Estimated by a model fitted to DFT

When Na2HgO2 (001) [I4/mmm] grown on Si (100) [Fd-3m] is calculated with ML-predicted r2SCAN+rVV10, the work of separation is 0.8 J/m². When Tl2PtCl6 (110) [Fm-3m] grown on OsSi (110) [P2_13] is calculated with ML-predicted r2SCAN+rVV10, the work of separation is 0.9 J/m².